MnZn₂CuN (manganese zinc copper nitride) in P4/mmm, #123 was studied in ML-r²SCAN, where its magnetic moment equals 0.000 μB per atom.